Surrogate-model predictions

Within surrogate r2SCAN+rVV10, Pnma ThSe2(001) on P43212 SiO2(100) is found to have a separation work of 2.3 J/m².

Within surrogate r2SCAN+rVV10, tetragonal Ta₂Ni(110) grown on orthorhombic GeS(100) (remark: this method failed a lab check: work of separation) is found to have a separation work of 3.3 J/m².

hexagonal LaCu₂(0001) grown on orthorhombic Pd₂B(101) was studied in surrogate r2SCAN+rVV10, where its separation work equals 2.9 J/m².

Within surrogate r2SCAN+rVV10, Na(110)/Al₂O₃(011̄2) (corundum type) (remark: this method failed a lab check: a work of adhesion's change between two substrates) is found to have an ideal work of separation (W_sep) of 0.7 J/m².